A fitted model's guesses for real and hypothetical materials (not simulated directly)

Calculations on Ca2CuP2 (C2/m, monoclinic) with ML-r2SCAN yield a shear modulus of 45 GPa. With ML-HSE06 + SOC, we obtain for the junction between InxAl1−xN (x = 0.125) and InxGa1−xN (x = 0.375), (0001) orientation, at the in-plane lattice constant of AlN (remark: this method failed a lab check) a hole barrier from the first layer into the second of -0.9 eV. With ML-HSEsol, we obtain for In3AsSe2S (Cm) (remark: without LO-TO splitting) a highest zone-center phonon frequency of 325 cm⁻¹. Calculations on AuPd on amorphous Al2O3 with ML-r2SCAN (remark: a learned potential made the glass; this method failed a lab check) yield an effective work function of 5.1 eV. With ML-r2SCAN, we obtain for KTlGeSeS2 (P-1) a hole mass of 1.2 m_e. With ML-r2SCAN+rVV10 with HSE06 band edges, we obtain for monolayer Bi2Te3 on Pd(100) (remark: this method failed a lab check) an electron barrier of -0.4 eV. Calculations on As12PbSb4Si8Zn7 (P1, triclinic) with ML-r2SCAN yield a formation energy of -0.1 eV per atom. Calculations on amorphous SiO2/HfO2 with an oxide layer of 50% Ce and 50% La, at 3.6×10¹⁴ cations/cm² with ML-r2SCAN (remark: a learned potential made the glass; this method failed a lab check; the HfO2 is largely crystalline) yield a threshold shift of -0.54 V.